EuMg2CuGe2Pd [I4/mmm, no. 139] / ML-r2SCAN meta-GGA / intraband plasma frequency: 3.8 eV
MgZn2-type ZrRu2 / ML-r2SCAN, from the Fermi surface / average Drude plasma frequency: 2.9 eV
PdIrZn [R32, no. 155] / ML-r2SCAN meta-GGA / intraband plasma frequency: 4.1 eV
Y2Fe3Ni [R-3m, no. 166] / ML-r2SCAN meta-GGA / intraband plasma frequency: 3.4 eV
W2RhIr [Pmm2, no. 25] / ML-r2SCAN meta-GGA / intraband plasma frequency: 6.6 eV
Pu2Pd3Pt [P4/mmm, no. 123] / ML-r2SCAN meta-GGA / intraband plasma frequency: 2.8 eV
La3Sm3AlZn4Ge [P4/mmm] / ML-r2SCAN meta-GGA / intraband plasma frequency: 2.8 eV
ScMnPdPt [I-4m2, no. 119] / ML-r2SCAN meta-GGA / intraband plasma frequency: 4.0 eV
HfTiAsP [P-3m1, no. 164] / ML-r2SCAN meta-GGA / intraband plasma frequency: 2.6 eV
TiTcRhSn [F-43m] / ML-r2SCAN meta-GGA / intraband plasma frequency: 0.6 eV
CaAu3Ge2 [C2/m] / ML-r2SCAN meta-GGA / intraband plasma frequency: 4.0 eV
Sr2Au4InP3 [P-4m2, no. 115] / ML-r2SCAN meta-GGA / intraband plasma frequency: 3.9 eV